## AgGaOTe (Cc, no. 9)
ML-r²SCAN results
hydrostatic bulk modulus: 57 GPa

## Ba3Al2SbP7 (P1, no. 1)
ML-r2SCAN+rVV10 results
hydrostatic bulk modulus: 45 GPa

## In3Al5O12 (Ia-3d, no. 230)
ML-r²SCAN results
hydrostatic bulk modulus: 194 GPa

## KAgBr4 (I4/mcm, no. 140)
ML-r²SCAN results
hydrostatic bulk modulus: 15 GPa